ML estimates for known or invented materials (not first-principles results).

ML-r2SCAN+rVV10 with HSE06 band edges gives Ti₅Te₄(110) (I4/m) on a germanium telluride (112̄0) (R3m) substrate (remark: this method failed a lab check) an EF − Ev at the interface of 0.28 eV.